Task: estimate the ML-DFT-r2SCAN result for Ta<sub>4</sub>SnS<sub>8</sub> (P6<sub>3</sub>/mmc, hexagonal).
Answer: Poisson ratio 0.219